Machine-learning estimates, not calculations

ML-estimated hybrid DFT (HSE06) run on α-quartz SiO2 [P3221], Li on Si's site next to S on O's site finished: E_bind (Li_Si³⁻ + S_O⁰ -> (Li_Si-S_O)³⁻, positive = bound) = 0.96 eV
ML-predicted hybrid DFT (HSE06) run on 4H-SiC [P63mc], Cr on Si's site next to Ga on Si's site finished: E_bind (E_F at midgap, positive = bound) = 0.07 eV